* Sr2NBr (10-14) grown on CuInS2 (110), fit 2: ML-r2SCAN+rVV10 with HSE06 band edges barrier height for holes going from Sr2NBr to CuInS2 -0.17 eV
* Sr3P4 (110) grown on ZnGeAs2 (110): ML-r2SCAN+rVV10 with HSE06 band edges barrier height for holes going from Sr3P4 to ZnGeAs2 -0.33 eV
* MgWO4 (010) grown on PbSe (111): ML-r2SCAN+rVV10 with HSE06 band edges barrier height for holes going from MgWO4 to PbSe -3.88 eV
* Fm-3m Cs2PbCl6(111) on Fm-3m BaF2(110): ML-r2SCAN+rVV10 with HSE06 band edges barrier height for holes going from Cs2PbCl6 to BaF2 0.72 eV